A fitted model's guesses for materials that may not exist

Compound  Symmetry  System  Method  Remark  Result
ZrTiTe₄ homobilayer  -  -  ML-r2SCAN+rVV10  this method failed a lab check  energy per unit area required to separate the layers 0.343 J m⁻²
non-crystalline HfO₂-MgO-ZrO₂-TiO₂ (15 mol% MgO, 11 mol% ZrO₂ and 7 mol% TiO₂, balance HfO₂)  -  -  ML-r2SCAN+rVV10  a learned potential made the glass  gravimetric density 8.04 g/cm³
AlAs₀.₂₅P₀.₇₅/In₀.₄₃₇₅Al₀.₃₇₅Ga₀.₁₈₇₅P, coherently strained to (110)-oriented Ge  -  -  ML-HSE06 with spin–orbit coupling  this method failed a lab check  barrier height for holes going from AlAs₀.₂₅P₀.₇₅ to In₀.₄₃₇₅Al₀.₃₇₅Ga₀.₁₈₇₅P -0.11 eV
CsAgSbTeSeS  Cc  at 300 K  ML-r2SCAN+rVV10  -  isotopically pure lattice thermal conductivity 0.35 W m⁻¹ K⁻¹
Ta₃AgO₈  P2₁/c  -  ML-r2SCAN meta-GGA  -  shear modulus of elasticity 57 GPa
cubic ScAl₃ (100)/tetragonal Ga₂AsP (001) [zincblende (100)] interface  -  -  ML-r2SCAN+rVV10 with HSE06 band edges  this method failed a lab check  n-type SBH 1.08 eV
CaF₂ (111)/Ti (0001) interface  -  -  ML-r2SCAN+rVV10  this method failed a lab check  reversible work per unit area to separate the interface into two free surfaces 0.81 J m⁻²
Nb₃BiO₉  P2₁/m  -  ML-r2SCAN meta-GGA  -  isotropic average of the lattice thermal conductivity tensor at 300 K without isotopic disorder (phonon Boltzmann equation, r2SCAN meta-GGA) 2.07 W m⁻¹ K⁻¹
crystalline NbMnC₂ deposited on HfO₂  -  -  ML-r2SCAN meta-GGA  a learned potential made the glass  work of separation W_sep without relaxation 1.39 J m⁻²
GaCo4Zn4  I4/mmm  -  ML-r2SCAN meta-GGA  -  ΔHf 0.00 eV/atom
RuGa on top of α-Ga₂O₃ (0001)  -  -  ML-r2SCAN meta-GGA  -  interfacial energy 1.43 J m⁻²
Fm-3m LiH(100) on Fd-3m CdGa2O4(100), fit 2  -  -  ML-r2SCAN+rVV10 with HSE06 band edges  -  barrier height for holes going from LiH to CdGa₂O₄ 2.06 eV
I4/m Nb5Se4(110) on Pnma Sb2Se3(100)  -  -  ML-r2SCAN+rVV10 with HSE06 band edges  this method failed a lab check  n-type SBH 0.16 eV
Ga₃CsSe₈Cl₁₂  P1  -  ML-r2SCAN+rVV10  -  bulk modulus B0 11.2 GPa
amorphous Ga67Si33 oxide  -  -  ML-r2SCAN+rVV10  a learned potential made the glass  gravimetric density 4.00 g/cm³
Cd3O2Cl2  P21/c  -  ML-HSE06 hybrid DFT  -  electronic contribution to the dielectric constant 3.90
As2Te3  Pnma  As migration by the interstitial mechanism, charge: 2, path: the easiest  ML-HSE06 on a learned potential's paths  -  diffusion barrier 0.47 eV
ordered Hg₀.₅Zn₀.₅Cl₂(100) surface  I4₁cd  -  ML-r2SCAN meta-GGA  -  ionization energy 7.63 eV
A-type Nd₂O₃ (0001) with a scheelite CaWO₄ (001) overlayer  -  -  ML-r2SCAN+rVV10 with HSE06 band edges  4f levels left out  barrier height for holes going from CaWO₄ to Nd₂O₃ -1.41 eV
Sr2Se2S6  P21/c  (100) surface  ML-r2SCAN meta-GGA  -  surface energy per unit area 0.24 J m⁻²
P63/mmc Zr2InN(0001) on C2/c Y2SiO5(11-1)  -  -  ML-r2SCAN+rVV10 with HSE06 band edges  this method failed a lab check  n-type SBH 1.50 eV
Ga₂LiKH₈  R-3  -  ML-r2SCAN meta-GGA  -  predicted Eg 5.53 eV
non-crystalline Al₂O₃-SiO₂-MgO-La₂O₃ (41.2 mol% SiO₂, 11.8 mol% MgO and 5.1 mol% La₂O₃, balance Al₂O₃)  -  -  an ML model of a learned potential  -  specific mass 3.01 g/cm³
Zn₂CaCl₆(201) surface  P4₂/mnm  -  ML-r2SCAN+U  -  surface energy per unit area 0.21 J m⁻²
rhombohedral RbSmS₂ (10-14) with an orthorhombic Ag₂SO₄ (011) overlayer  -  -  ML-r2SCAN+rVV10 with HSE06 band edges  4f levels left out  barrier height for holes going from Ag₂SO₄ to RbSmS₂ -0.85 eV
ordered Ga₀.₅Al₀.₅P  Pmc2₁  -  ML-r2SCAN meta-GGA  -  isotropic average of the lattice thermal conductivity tensor at 300 K without isotopic disorder (phonon Boltzmann equation, r2SCAN meta-GGA) 55 W m⁻¹ K⁻¹
CoRb₂Br₄  Pnma  -  ML-r2SCAN+U+rVV10  -  hole effective mass mh* 6.3 m0
ZnW on amorphous HfO2  -  -  ML-r2SCAN meta-GGA  a learned potential made the glass  work of separation W_sep without relaxation 1.23 J m⁻²
orthorhombic Sr₃P₄ (100) with a tetragonal AgAlSe₂ (101) overlayer  -  -  ML-r2SCAN+rVV10 with HSE06 band edges  -  barrier height for holes going from AgAlSe₂ to Sr₃P₄ -0.82 eV
Nb7Zn11Co7Ag3Ir7  Cmmm  -  ML-r2SCAN meta-GGA  -  predicted Eg 0.00 eV
As (0001)/1L MoS₂ contact  -  -  ML-r2SCAN+rVV10 with HSE06 band edges  this method failed a lab check  n-type SBH 0.28 eV
In0.25Al0.75As/Al0.75Ga0.25P on GaAs(001)  -  -  ML-HSE06 with spin–orbit coupling  this method failed a lab check  barrier height for electrons going from In₀.₂₅Al₀.₇₅As to Al₀.₇₅Ga₀.₂₅P -0.39 eV